Formula  Symmetry  Theory  Predicted E_gap [eV]
ScCuAg  I4mm, tetragonal  ML-r²SCAN  0.00